{"compound": "Bi2BaSe(001)", "space_group": "P4/nmm, no. 129", "method": "ML-r2SCAN meta-GGA", "electron work function [eV]": 3.70}